Learned estimates of DFT results for materials that may not exist (not simulated directly)

When a film of Cu(111) on LaCuO2(01-12) is calculated with ML-r²SCAN+rVV10 with HSE06 band edges (remark: this method failed a lab check), the electron injection barrier is 1.57 eV.

When a film of CuAu(110) on CaSb2O6(10-11) is calculated with ML-r²SCAN+rVV10 with HSE06 band edges (remark: this method failed a lab check), the electron injection barrier is 1.20 eV.